{"formula": "monoclinic Pt3AuSn", "sg": "#15", "xc": "ML-r2SCAN", "reflectance (550 nm) [%]": 56}
{"formula": "SrLa2Te3", "sg": "P-3m1", "xc": "ML-r2SCAN+rVV10", "reflectance (550 nm) [%]": 14}
{"formula": "ZrNbB3", "sg": "Cmcm", "xc": "ML-r2SCAN", "reflectance (550 nm) [%]": 51}
{"formula": "CaCoIn4", "sg": "Cmcm", "xc": "ML-r2SCAN", "reflectance (550 nm) [%]": 62}
{"formula": "tetragonal Y6InNi4Sn2Pt9Au8", "sg": "#115", "xc": "ML-r2SCAN", "reflectance (550 nm) [%]": 54}
{"formula": "rhombohedral CaTi3Pd8", "sg": "#160", "xc": "ML-r2SCAN", "reflectance (550 nm) [%]": 57}
{"formula": "monoclinic Ca2ZnGe2", "sg": "#12", "xc": "ML-r2SCAN", "reflectance (550 nm) [%]": 50}
{"formula": "SrRh3Pd", "sg": "I4mm", "xc": "ML-r2SCAN", "reflectance (550 nm) [%]": 65}
{"formula": "tetragonal La3Hf8Al6Cu2Si2", "sg": "#129", "xc": "ML-r2SCAN", "reflectance (550 nm) [%]": 52}
{"formula": "orthorhombic LaAg2", "sg": "#74", "xc": "ML-r2SCAN", "reflectance (550 nm) [%]": 59}
{"formula": "trigonal ordered Ba0.5Ca0.5PtSn", "sg": "#164", "xc": "ML-r2SCAN", "reflectance (550 nm) [%]": 51}
{"formula": "tetragonal Ir4Zn3Ge", "sg": "#123", "xc": "ML-r2SCAN", "reflectance (550 nm) [%]": 47}
{"formula": "GdTaGe", "sg": "P4/nmm", "xc": "ML-r2SCAN", "reflectance (550 nm) [%]": 48}
{"formula": "rhombohedral Mg11V7In2Ag2Pt", "sg": "#166", "xc": "ML-r2SCAN", "reflectance (550 nm) [%]": 58}
{"formula": "tetragonal Y4Co5Cu10Sb", "sg": "#123", "xc": "ML-r2SCAN", "reflectance (550 nm) [%]": 55}
{"formula": "rhombohedral SrNiCuZr", "sg": "#160", "xc": "ML-r2SCAN", "reflectance (550 nm) [%]": 49}